Surrogate-model predictions

Within estimated r²SCAN+rVV10, Cs2P3(001) (Fmmm) on BeF2(10-10) (P3121) is found to have an interfacial work of separation of 0.6 J m-2. Within estimated r²SCAN+rVV10, Fm-3m TbTe(100) on P63/mmc Zn(0001) is found to have an interfacial work of separation of 1 J m-2. Within estimated r²SCAN+rVV10, P4/mmm TaRu(101) on I4/m Hf5Te4(110) is found to have an interfacial work of separation of 2.3 J m-2. Within estimated r²SCAN+rVV10, Pm-3m CoGa(110) on Imma MgB7(010) (remark: this method failed a lab check: work of separation) is found to have an interfacial work of separation of 2.2 J m-2. Within estimated r²SCAN+rVV10, Rb2O(111) (Fm-3m) on LiCoO2(0001) (R-3m) is found to have an interfacial work of separation of 1.5 J m-2. NiAl(110) on CaCO3(10−14) (calcite structure) was studied in estimated r²SCAN+rVV10 (remark: this method failed a lab check: a work of adhesion's change between two substrates), where its interfacial work of separation equals 0.6 J m-2. Within estimated r²SCAN+rVV10, P63/mmc Cd(10-10) on P6322 Ni3N(11-21) is found to have an interfacial work of separation of 2.5 J m-2. P63mc BeO(10-10) on C2/c SrAl4O7(100) was studied in estimated r²SCAN+rVV10, where its interfacial work of separation equals 1 J m-2. Within estimated r²SCAN+rVV10, Y(0001) on Ni2Si(101) (Co2Si structure) (remark: this method has passed no lab check, and failed one on pairs that react) is found to have an interfacial work of separation of 3.6 J m-2. Within estimated r²SCAN+rVV10, Ba(110) on top of wurtzite-structured AlN(11−20) (remark: this method failed its lab check) is found to have an interfacial work of separation of 1.2 J m-2. Nb3Te(100) (Pm-3n) on BaSnO3(100) (Pm-3m) was studied in estimated r²SCAN+rVV10 (remark: this method failed a lab check: work of separation), where its interfacial work of separation equals 3 J m-2. CuCl(110) (F-43m) on AlInN2(100) (Pmc21) [wurtzite (11-20)] was studied in estimated r²SCAN+rVV10, where its interfacial work of separation equals 1.1 J m-2. CoGa3(111) (P42/mnm) on MgPd(111) (Pm-3m) was studied in estimated r²SCAN+rVV10, where its interfacial work of separation equals 2.9 J m-2. Fm-3m LiCl(100) on R-3m AgScO2(0001) was studied in estimated r²SCAN+rVV10, where its interfacial work of separation equals 0.6 J m-2. Within estimated r²SCAN+rVV10, YB2(11-20) (P6/mmm) on KH(110) (Fm-3m) (remark: this method failed a lab check: work of separation) is found to have an interfacial work of separation of 1.3 J m-2. Within estimated r²SCAN+rVV10, Sb(0001) on BaO-ended BaZrO3(001) (cubic perovskite structure) (remark: this method failed a lab check: a work of adhesion's change between two substrates) is found to have an interfacial work of separation of 0.3 J m-2.